Machine-learning estimates, not calculations

formula & symmetry & system & method & result \\
\hline
zinc-blende InP & F-43m & Sn on In's site next to interstitial F & ML-estimated DFT-HSE06 & association energy (positive means attraction) for neutral defects 1.53 eV \\
gallium(III) arsenide (GaAs) & - & N–Ti defect pair (N_i–Ti_Ga) & ML-DFT-HSE06 & association energy (positive means attraction) for Ti_Ga[0] + N_i[0] -> (Ti_Ga-N_i)[0] 1.03 eV \\
monoclinic zirconium dioxide & P2_1/c, monoclinic & vacancy–S defect pair (V_Zr–S_O) & estimated DFT-HSE06 & association energy (positive means attraction) for neutral defects 5.05 eV \\
gallium(III) nitride (GaN) & - & Y–As defect pair (Y_Ga–As_N) & ML-DFT-HSE06 & association energy (positive means attraction) for As_N[+] + Y_Ga[0] + 3 h⁺ -> (As_N-Y_Ga)[4+] 0.01 eV \\
anatase TiO2 & I41/amd & Si on Ti's site next to interstitial N & ML-DFT-HSE06 & association energy (positive means attraction) for Si_Ti[0] + N_i[5+] -> (Si_Ti-N_i)[5+] 1.02 eV \\
A-lanthana & - & Si–Si defect pair (Si_La–Si_La) & surrogate DFT-HSE06 & association energy (positive means attraction) for Si_La[-] + Si_La[-] -> (Si_La-Si_La)[2-] 0.65 eV \\
4H-silicon carbide & P6_3mc, hexagonal & Ni–Cl defect pair (Ni_C–Cl_C) & ML-estimated DFT-HSE06 & association energy (positive means attraction) for neutral defects 2.33 eV \\
sinoite (disilicon dinitride oxide) & - & pair made of the vanadium interstitial and a substitutional Ge impurity at the Si site & ML-estimated DFT-HSE06 & association energy (positive means attraction) for neutral defects 1.19 eV \\
baddeleyite-type hafnia & - & pair made of the vanadium interstitial and a substitutional Lu impurity at the Hf site & ML-estimated DFT-HSE06 & association energy (positive means attraction) for neutral defects 3.97 eV \\
wurtzite AlN & P63mc & La on Al's site next to interstitial Cr & ML-predicted DFT-HSE06 & association energy (positive means attraction) for E_F = E_v + E_g/2 0.38 eV \\
monoclinic gallium(III) oxide & - & Na–Li defect pair (Na_Ga–Li_Ga) & surrogate DFT-HSE06 & association energy (positive means attraction) for neutral defects 2.17 eV \\
diamond (carbon) & - & Sn–F defect pair (Sn_C–F_C) & ML-DFT-HSE06 & association energy (positive means attraction) for E_F = E_v + E_g/2 4.18 eV \\
rhombohedral perovskite LAO & - & Zn–Al defect pair (Zn_Al–Al_O) & ML-estimated DFT-HSE06 & association energy (positive means attraction) for Al_O[3+] + Zn_Al[-] -> (Al_O-Zn_Al)[2+] 1.58 eV \\
alpha-quartz silicon dioxide & P3_221, trigonal & S–Br defect pair (S_O–Br_O) & estimated DFT-HSE06 & association energy (positive means attraction) for neutral defects 0.46 eV \\
silicon (Si) & - & In–Ag defect pair (In_Si–Ag_Si) & ML-DFT-HSE06 & association energy (positive means attraction) for Ag_Si[+] + In_Si[0] -> (Ag_Si-In_Si)[+] 1.41 eV \\
rutile stannic oxide & P4_2/mnm, tetragonal & Co–Zn defect pair (Co_i–Zn_Sn) & surrogate DFT-HSE06 & association energy (positive means attraction) for Zn_Sn[0] + Co_i[3+] -> (Zn_Sn-Co_i)[3+] 1.62 eV \\
h-BN & P63/mmc & Hf on B's site next to Mg on B's site & ML-estimated DFT-HSE06 & association energy (positive means attraction) for E_F = E_v + E_g/2 1.59 eV \\
2H-molybdenum disulphide & - & Zn–Ni defect pair (Zn_Mo–Ni_Mo) & ML-estimated DFT-HSE06 & association energy (positive means attraction) for neutral defects 0.62 eV \\
magnesia (MgO) & - & Te–P defect pair (Te_O–P_Mg) & ML-estimated DFT-HSE06 & association energy (positive means attraction) for E_F = E_v + E_g/2 1.44 eV \\
2H-WSe2 & P63/mmc & Re on W's site next to interstitial Se & ML-estimated DFT-HSE06 & association energy (positive means attraction) for neutral defects 0.29 eV \\
corundum (aluminum oxide) & - & aluminum divacancy (V_Al–V_Al) & estimated DFT-HSE06 & association energy (positive means attraction) for V_Al[3-] + V_Al[2-] -> (V_Al-V_Al)[5-] -1.08 eV \\
zinc-blende Si0.5Ge0.5 & F-43m, cubic & pair made of a substitutional vanadium impurity at the Ge site and a substitutional I impurity at the Ge site, long-range-ordered alloy & ML-predicted DFT-HSE06 & association energy (positive means attraction) for I_Ge[+] + vanadium_Ge[-] -> (I_Ge-vanadium_Ge)[0] 0.64 eV \\
beta-silicon nitride & P6_3/m, hexagonal & C–B defect pair (C_N–B_Si) & ML-estimated DFT-HSE06 & association energy (positive means attraction) for B_Si[-] + C_N[0] -> (B_Si-C_N)[-] 0.25 eV \\
HfZrO4 & Pc & Al on Zr's site next to Na on Zr's site, an ordered alloy & ML-estimated DFT-HSE06 & association energy (positive means attraction) for neutral defects 1.39 eV \\